{"compound": "AlSiS3", "space_group": "C2/m", "system": "Se_S center, growth conditions most conducive to defect formation", "method": "ML-r²SCAN with HSE06 band edges", "remark": "further charges may be stable", "ΔH_f (E_F = E_VBM + E_g/2) [eV]": 0.03}
{"compound": "dysprosium indium sulfide DyInS2", "space_group": "R-3m", "system": "Ca_Dy center, growth conditions most conducive to defect formation", "method": "ML-r²SCAN+rVV10 with HSE06 band edges", "remark": "further charges may be stable", "ΔH_f (E_F = E_VBM + E_g/2) [eV]": -0.43}
{"compound": "AuLi2AsS4", "space_group": "I-42m", "system": "V_S center, growth conditions most conducive to defect formation", "method": "ML-r²SCAN with HSE06 band edges", "remark": "further charges may be stable", "ΔH_f (E_F = E_VBM + E_g/2) [eV]": 0.93}
{"compound": "MgSnAsP", "space_group": "I2_12_12_1", "system": "Li_Mg center, growth conditions most conducive to defect formation", "method": "ML-r²SCAN+rVV10 with HSE06 band edges", "remark": "further charges may be stable", "ΔH_f (E_F = E_VBM + E_g/2) [eV]": 0.78}
{"compound": "As2Se5", "space_group": "P-1", "system": "V_Se center, growth conditions most conducive to defect formation", "method": "ML-r²SCAN with HSE06 band edges", "remark": "further charges may be stable", "ΔH_f (E_F = E_VBM + E_g/2) [eV]": 0.70}
{"compound": "Zn2SnSiN4", "space_group": "Pmn21", "system": "Pr on Sn's site", "method": "an ML model of the study of a defect (r²SCAN, against HSE06's band edges)", "remark": "further charges may be stable", "E_f(defect) at E_F = (E_V + E_C)/2 for the most favorable chemical potentials [eV]": 2.29}
{"compound": "hafnium tin oxide Hf3SnO7", "space_group": "Pca2_1", "system": "Zr_Hf center", "method": "an ML model of the study of a defect (r²SCAN+rVV10, against HSE06's band edges)", "remark": "further charges may be stable", "E_f(defect) at E_F = (E_V + E_C)/2 for the most favorable chemical potentials [eV]": 0.28}
{"compound": "SrLa2O4", "space_group": "Fd-3m", "system": "Zr on La's site, in the growth that favours it most", "method": "ML-r²SCAN with HSE06 band edges", "remark": "further charges may be stable", "ΔH_f (E_F = E_VBM + E_g/2) [eV]": -0.93}
{"compound": "lanthanum selenide LaSe2", "space_group": "C2/m", "system": "Ca_La center", "method": "an ML model of the study of a defect (r²SCAN+rVV10, against HSE06's band edges)", "remark": "further charges may be stable", "E_f(defect) at E_F = (E_V + E_C)/2 for the most favorable chemical potentials [eV]": 0.31}
{"compound": "AgInTeSe", "space_group": "I2_12_12_1", "system": "H_i center", "method": "an ML model of the study of a defect (r²SCAN+rVV10, against HSE06's band edges)", "remark": "further charges may be stable", "E_f(defect) at E_F = (E_V + E_C)/2 for the most favorable chemical potentials [eV]": 1.39}
{"compound": "iron phosphide FeP4", "space_group": "C2/c", "system": "H_i center", "method": "an ML model of the study of a defect (r²SCAN, against HSE06's band edges)", "remark": "further charges may be stable", "E_f(defect) at E_F = (E_V + E_C)/2 for the most favorable chemical potentials [eV]": 1.57}
{"compound": "ordered SiSe0.5Te1.5", "space_group": "Cm", "system": "F_Te center, growth conditions most conducive to defect formation", "method": "ML-r²SCAN+rVV10 with HSE06 band edges", "remark": "further charges may be stable", "ΔH_f (E_F = E_VBM + E_g/2) [eV]": 1.58}
{"compound": "magnesium manganese scandium sulfide MgMnSc4S8", "space_group": "R3m", "system": "Mn_i center, growth conditions most conducive to defect formation", "method": "ML-r²SCAN+rVV10 with HSE06 band edges", "remark": "further charges may be stable", "ΔH_f (E_F = E_VBM + E_g/2) [eV]": 0.05}
{"compound": "Ag2BeGeS4", "space_group": "I-4", "system": "N_S center, growth conditions most conducive to defect formation", "method": "ML-r²SCAN with HSE06 band edges", "remark": "further charges may be stable", "ΔH_f (E_F = E_VBM + E_g/2) [eV]": 2.24}
{"compound": "ordered KIn0.75Ga0.25P", "space_group": "Pm", "system": "V_K center, growth conditions most conducive to defect formation", "method": "ML-r²SCAN with HSE06 band edges", "remark": "further charges may be stable", "ΔH_f (E_F = E_VBM + E_g/2) [eV]": 0.46}
{"compound": "Cu2HgGeTeS3", "space_group": "Cm", "system": "Mg_Cu center", "method": "an ML model of the study of a defect (r²SCAN, against HSE06's band edges)", "remark": "further charges may be stable", "E_f(defect) at E_F = (E_V + E_C)/2 for the most favorable chemical potentials [eV]": 0.56}
{"compound": "potassium magnesium bismuth telluride KMg2BiTe", "space_group": "Pnma", "system": "H_i center", "method": "an ML model of the study of a defect (r²SCAN, against HSE06's band edges)", "remark": "further charges may be stable", "E_f(defect) at E_F = (E_V + E_C)/2 for the most favorable chemical potentials [eV]": 1.31}
{"compound": "Cu2ZnSiTe2Se2", "space_group": "C2", "system": "Mg_Si center", "method": "an ML model of the study of a defect (r²SCAN, against HSE06's band edges)", "remark": "further charges may be stable", "E_f(defect) at E_F = (E_V + E_C)/2 for the most favorable chemical potentials [eV]": 1.15}
{"compound": "CaCu2SnSe4", "space_group": "I-4", "system": "I on Se's site, in the growth that favours it most", "method": "ML-r²SCAN with HSE06 band edges", "remark": "further charges may be stable", "ΔH_f (E_F = E_VBM + E_g/2) [eV]": 1.13}
{"compound": "MgV2O6", "space_group": "C2/m", "system": "Al on Mg's site, in the growth that favours it most", "method": "ML-r²SCAN with HSE06 band edges", "remark": "further charges may be stable", "ΔH_f (E_F = E_VBM + E_g/2) [eV]": -0.02}
{"compound": "Al2Te2S", "space_group": "Cmc21", "system": "Ti on Al's site", "method": "an ML model of the study of a defect (r²SCAN+rVV10, against HSE06's band edges, with one trapped carrier's self-interaction removed)", "remark": "further charges may be stable", "E_f(defect) at E_F = (E_V + E_C)/2 for the most favorable chemical potentials [eV]": 1.22}
{"compound": "copper gold tantalum selenide CuAu2TaSe4", "space_group": "R-3m", "system": "O_Se center, growth conditions most conducive to defect formation", "method": "ML-r²SCAN with HSE06 band edges", "remark": "further charges may be stable", "ΔH_f (E_F = E_VBM + E_g/2) [eV]": 1.50}
{"compound": "ruthenium phosphide RuP3", "space_group": "P-1", "system": "S_P center, growth conditions most conducive to defect formation", "method": "ML-r²SCAN with HSE06 band edges", "remark": "further charges may be stable", "ΔH_f (E_F = E_VBM + E_g/2) [eV]": 0.41}
{"compound": "ZnCaSi2P4", "space_group": "I-4", "system": "Ag on Si's site, in the growth that favours it most", "method": "ML-r²SCAN with HSE06 band edges", "remark": "further charges may be stable", "ΔH_f (E_F = E_VBM + E_g/2) [eV]": 2.05}
{"compound": "rubidium potassium rhodium oxide Rb2K2RhO4", "space_group": "C2/m", "system": "K_Rh center, growth conditions most conducive to defect formation", "method": "ML-r²SCAN with HSE06 band edges", "remark": "further charges may be stable", "ΔH_f (E_F = E_VBM + E_g/2) [eV]": 2.59}
{"compound": "Mg6ZrO8", "space_group": "Fm-3m", "system": "interstitial Fe, in the growth that favours it most", "method": "ML-r²SCAN with HSE06 band edges", "remark": "further charges may be stable", "ΔH_f (E_F = E_VBM + E_g/2) [eV]": 1.02}
{"compound": "calcium lithium scandium sulfide CaLiScS3", "space_group": "P2_1/m", "system": "H_i center, growth conditions most conducive to defect formation", "method": "ML-r²SCAN with HSE06 band edges", "remark": "further charges may be stable", "ΔH_f (E_F = E_VBM + E_g/2) [eV]": 1.16}
{"compound": "silver phosphide Ag2P3", "space_group": "C2/m", "system": "Si_P center, growth conditions most conducive to defect formation", "method": "ML-r²SCAN with HSE06 band edges", "remark": "further charges may be stable", "ΔH_f (E_F = E_VBM + E_g/2) [eV]": 0.81}
{"compound": "La2Si2O7", "space_group": "C2/m", "system": "P_Si center, growth conditions most conducive to defect formation", "method": "ML-r²SCAN with HSE06 band edges", "remark": "further charges may be stable", "ΔH_f (E_F = E_VBM + E_g/2) [eV]": -0.03}
{"compound": "calcium cobalt oxide CaCo2O4", "space_group": "Pnma", "system": "F_O center, growth conditions most conducive to defect formation", "method": "ML-r²SCAN with HSE06 band edges", "remark": "further charges may be stable", "ΔH_f (E_F = E_VBM + E_g/2) [eV]": 1.71}
{"compound": "CdIn2SiAs4", "space_group": "I-42m", "system": "Ag on Cd's site", "method": "an ML model of the study of a defect (r²SCAN+rVV10, against HSE06's band edges)", "remark": "further charges may be stable", "E_f(defect) at E_F = (E_V + E_C)/2 for the most favorable chemical potentials [eV]": 0.53}
{"compound": "La2MgGeO6", "space_group": "P2_1/c", "system": "V_O center, growth conditions most conducive to defect formation", "method": "ML-r²SCAN with HSE06 band edges", "remark": "further charges may be stable", "ΔH_f (E_F = E_VBM + E_g/2) [eV]": 1.71}